At the ML-HSE06 + SOC level, Si1−xGex (x = 0.3125)/Si1−xGex (x = 0.09375), coherently strained to (001)-oriented GaAs (remark: this method failed a lab check) shows an electron barrier from the first layer into the second of -0.18 eV.